These calculated values have been blurred a little, so none is exact.

If approximate HSE06 is used for Mg incorporated on the Hf sublattice next to Sr incorporated on the Hf sublattice in ordered Hf0.5Zr0.5O2 (Pc, No. 7, an ordered alloy) (remark: the host may rearrange around Mg_Hf–Sr_Hf(+2); the host may rearrange around Mg_Hf(+1); a lower state of Mg_Hf(+1) may be missing; the host may rearrange around Sr_Hf(+2)), the resulting pairing energy for Fermi level at the host's own trapped hole's level (isolated defects minus complex) is about 0.92 eV.
For the conduction band discontinuity ΔE_c (positive if higher in In0.25Ga0.75N) for the interface of Al0.6875In0.3125N with Ga0.75In0.25N, (0001) orientation, at the in-plane lattice constant of In0.375Ga0.625N, the approximate HSE06+SOC value is about -0.5 eV.
The approximate r2SCAN result for the ΔE for solute transfer (bulk GaAs → bulk In0.5Ga0.5P) of In0.5Ga0.5P on GaAs(001) with Cu incorporated interstitially at the interface (1.56×10¹⁴ per cm²) is about -0.32 eV.
The approximate r2SCAN+rVV10 number for the ideal work of separation (W_sep) of the yttrium tetraboride (100) (P4/mbm)/hexaindium heptasulfide (101) (P2_1/m) interface (remark: this method failed a lab check: work of separation) is 2.6 J m⁻².
If approximate r2SCAN with HSE06 band edges is used for a hafnium digermanide contact on gallium nitride (000-1) (remark: this method failed its lab check), the resulting n-SBH is 1.04 eV.
For a system consisting of Ga incorporated on the Sn sublattice next to N incorporated on the O sublattice in α-stannous oxide (P4/nmm, No. 129), the approximate HSE06 metastable (2-/-) CTL above the VBM is about 0.4 eV.
